Estimates for ideal, clean interfaces

[ML-r2SCAN+rVV10] hexagonal MoC(10-10)/cubic Au(111) interface: work of separation = 2.5 J/m^2
[ML-r2SCAN+rVV10] monoclinic Al2O3(100)/cubic RbGeI3(110) interface: work of separation = 0.2 J/m^2
[ML-r2SCAN+rVV10] cubic YH2(111)/trigonal CaMg2As2(0001) interface (remark: this method failed a lab check: work of separation): work of separation = 0.9 J/m^2
[ML-r2SCAN+rVV10] hexagonal NiSb(10-10)/tetragonal CsAgO(101) interface (remark: this method failed a lab check: work of separation): work of separation = 0.4 J/m^2